Estimated by a model fitted to DFT

formula; method; remark; W_sep [J/m²]
MgSe(100) covered by TaC(100); surrogate r²SCAN+rVV10; this method failed a lab check: work of separation; 0.64